Values estimated by a neural network for materials that may not exist (not simulated directly).

LiHf2Fe2Rh4Ge3 (space group P-3m1) | ML-PBEsol | compression modulus 203 GPa
(001)-oriented Bi1 La1 Mg4 O12 Ta2 surface (space group P2_1) | ML-r2SCAN | valence band maximum below the vacuum level 5.6 eV
(010)-oriented Al1 Ga2 Ti1 surface (space group Pmmm) | an ML model of the study of adsorption in HSE06 (starting from r2SCAN's structures) | H2O adsorption energy (HSE06) -0.4 eV
ZnCdSe (68.75% Zn)/MgS heterostructure, coherently strained to (110)-oriented GaAs | ML-HSE06 + spin-orbit coupling (remark: this method failed a lab check) | hole barrier from Zn0.6875Cd0.3125Se into MgS 1.7 eV